1. YSF [P4/nmm], Cl-for-S substitution (Cl_S): ML-HSE06 (remark: further charges may be stable) donor level (+1/0) above E_v 2.3 eV
2. Bi2Te2S [R-3m], Te self-interstitial (Te_i): ML-HSE06 (remark: further charges may be stable) donor level (+1/0) above E_v 0.5 eV
3. Bi2Te3 [R-3m], F on Te's site: ML-r2SCAN+rVV10 with HSE06 band edges (remark: further charges may be stable) donor level (+1/0) above E_v 0.7 eV
4. URb4O5 [I4/m], O self-interstitial (O_i): ML-HSE06 (remark: further charges may be stable) donor level (+1/0) above E_v 0.6 eV
5. As2O5 [Pnma], Br-for-O substitution (Br_O): ML-HSE06 (remark: further charges may be stable) donor level (+1/0) above E_v 3.4 eV
6. Ta2Ni3S8 [Pbam], Ca on Ta's site: ML-HSE06 (remark: further charges may be stable) donor level (+1/0) above E_v 0.3 eV
7. Ga8Te3S5 [R3m], S monovacancy (V_S): ML-HSE06 (remark: further charges may be stable) donor level (+1/0) above E_v 0.2 eV
8. Sc4Ti2SiAg8S14 [P1], S antisite on the Ag site (S_Ag): ML-HSE06 (remark: further charges may be stable) donor level (+1/0) above E_v 0.4 eV